Estimated by a model fitted to DFT

| Formula | Theory | Remark | Result |
|---|---|---|---|
| rhombohedral gallium germanium telluride (0001) with a cubic LaMg3(111) overlayer | ML-r²SCAN+rVV10 | this method failed a lab check: work of separation | separation work 0.9 J/m^2 |
| P-3m1 ZrTe2(0001) on P21/m NbSe3(10-1) | ML-r²SCAN+rVV10 | - | separation work 0.3 J/m^2 |
| P63/mmc Be(0001) on R-3m LiRhO2(10-14) | ML-r²SCAN+rVV10 | this method failed a lab check: work of separation | separation work 2.6 J/m^2 |
| cubic cobalt(110) with a cubic niobium carbide (100) overlayer | ML-r²SCAN+rVV10 | - | separation work 3 J/m^2 |
| orthorhombic strontium zinc oxide (100) with a tetragonal barium hydride bromide (001) overlayer | ML-r²SCAN+rVV10 | - | separation work 0.3 J/m^2 |
| orthorhombic Cu2SnTe3(101) with an orthorhombic ruthenium diboride (001) overlayer | ML-r²SCAN+rVV10 | - | separation work 2.3 J/m^2 |
| Im-3m Li(111) on P4/nmm HfSiS(001) | ML-r²SCAN+rVV10 | - | separation work 1.1 J/m^2 |
| trigonal strontium metaantimonate (11-20) with a tetragonal Ir3Si(101) overlayer | ML-r²SCAN+rVV10 | this method failed a lab check: work of separation | separation work 2.3 J/m^2 |
| tetragonal cadmium tin arsenide (100) with a tetragonal Mo3B2(100) overlayer | ML-r²SCAN+rVV10 | this method failed a lab check: work of separation | separation work 2.2 J/m^2 |
| triclinic HZO(110) [baddeleyite (110)] with a hexagonal AlTi4N3(0001) overlayer | ML-r²SCAN+rVV10 | this method failed a lab check: work of separation | separation work 2.4 J/m^2 |
| cubic potassium telluride (110) with an orthorhombic scandium monosilicide (010) overlayer | ML-r²SCAN+rVV10 | this method failed a lab check: work of separation | separation work 0.6 J/m^2 |
| rhombohedral calcium stannate (01-12) with an orthorhombic Ir3Si4(100) overlayer | ML-r²SCAN+rVV10 | this method failed a lab check: work of separation | separation work 2.4 J/m^2 |
| cubic potassium hexafluorosilicate (110) with a cubic gold(111) overlayer | ML-r²SCAN+rVV10 | this method failed a lab check: work of separation | separation work 0.3 J/m^2 |
| cubic sodium fluoride (100) with a tetragonal tungsten monoboride (001) overlayer | ML-r²SCAN+rVV10 | this method failed a lab check: work of separation | separation work 0.7 J/m^2 |
| Pt3Sn(111)/aluminum nitride (10−10) (wurtzite type) interface | ML-r²SCAN+rVV10 | this method failed its lab check | ideal work of separation (W_sep) 2.5 J/m^2 |
| tetragonal dysprosium oxytelluride (103) with a cubic germanium(110) overlayer | ML-r²SCAN+rVV10 | - | separation work 1 J/m^2 |
| hexagonal magnesium diboride (0001) with a cubic Sc3InN(111) overlayer | ML-r²SCAN+rVV10 | - | separation work 6 J/m^2 |
| cubic Ir3Ge7(100) with a cubic yttrium monoselenide (100) overlayer | ML-r²SCAN+rVV10 | - | separation work 2 J/m^2 |
| orthorhombic silicon disulfide (010) with a cubic cobalt(100) overlayer | ML-r²SCAN+rVV10 | this method failed a lab check: work of separation | separation work 2 J/m^2 |
| cubic silver hexafluoroantimonate (110) with a cubic LaPt2(110) overlayer | ML-r²SCAN+rVV10 | this method failed a lab check: work of separation | separation work 4 J/m^2 |
| I4/mmm In(001) on P6/mmm LaZn5(10-10) | ML-r²SCAN+rVV10 | - | separation work 1.9 J/m^2 |
| Cmcm Hf3AlN(010) on Pm-3m RbCaF3(100) | ML-r²SCAN+rVV10 | this method failed a lab check: work of separation | separation work 1.2 J/m^2 |
| trigonal Ag2BaS2(0001) with a silicon carbide (110) (F-43m) overlayer | ML-r²SCAN+rVV10 | - | separation work 1.2 J/m^2 |
| Pm-3m ZrRh3(100) on P63mc BeO(0001)B | ML-r²SCAN+rVV10 | this method failed a lab check: work of separation | separation work 1.5 J/m^2 |
| cubic NdHg(111) with a cubic cobalt disilicide (110) overlayer | ML-r²SCAN+rVV10 | - | separation work 2.7 J/m^2 |
| orthorhombic trinickel boride (011) with a trigonal ditantalum nitride (10-10) overlayer | ML-r²SCAN+rVV10 | - | separation work 4.5 J/m^2 |
| cubic palladium(111) with a trigonal silicon ditelluride (10-10) overlayer | ML-r²SCAN+rVV10 | - | separation work 2.5 J/m^2 |
| tetragonal BaNb7O9(001) with a cubic CuAu3(100) overlayer | ML-r²SCAN+rVV10 | - | separation work 1.2 J/m^2 |
| tetragonal Rb2CaH4(001) with a cubic iron(100) overlayer | ML-r²SCAN+rVV10 | this method failed a lab check: work of separation | separation work 0.3 J/m^2 |
| P63/mmc MoTe2(0001) on P63/m LaBr3(10-10) | ML-r²SCAN+rVV10 | - | separation work 0.2 J/m^2 |
| La(001) on Mo-ended SrMoO3(001) (cubic perovskite structure) | ML-r²SCAN+rVV10 | this method has passed no lab check, and failed one on pairs that react | ideal work of separation (W_sep) 2.3 J/m^2 |
| tetragonal strontium molybdate (001) with a cubic scandium monosulfide (100) overlayer | ML-r²SCAN+rVV10 | this method failed a lab check: work of separation | separation work 1.3 J/m^2 |